Machine-learning estimates, not calculations

We ran ML-estimated r2SCAN+rVV10 on P21/c MoO2(100) on P63/mmc YCuO2(10-10) (remark: this method failed a lab check: work of separation) and found that its work of separation is 1.2 J/m². We ran ML-estimated r2SCAN+rVV10 on a film of Be(0001) on Zr-terminated Zr2SnC(0001) (remark: this method has passed no lab check, and failed one on pairs that react) and found that its work of separation is 3.8 J/m². When BiSe2(10-1) [C2/m] grown on AuI(001) [P42/ncm] is calculated with ML-estimated r2SCAN+rVV10, the work of separation is 0.2 J/m². When Im-3m V(100) on Pm-3m MgAg(100) is calculated with ML-estimated r2SCAN+rVV10, the work of separation is 2.6 J/m². We ran ML-estimated r2SCAN+rVV10 on Sr3SnO(110) [Pm-3m] grown on In(101) [I4/mmm] and found that its work of separation is 1.1 J/m². When PdCu3(111) [Pm-3m] grown on TiTc(110) [Pm-3m] is calculated with ML-estimated r2SCAN+rVV10, the work of separation is 4.1 J/m². When Sr2B2O5(101) [P21/c] grown on NdAlO3(10-14) [R-3c] is calculated with ML-estimated r2SCAN+rVV10, the work of separation is 1 J/m². When ZnTe(110) [F-43m] grown on BaZrO3(100) [Pm-3m] is calculated with ML-estimated r2SCAN+rVV10, the work of separation is 0.5 J/m².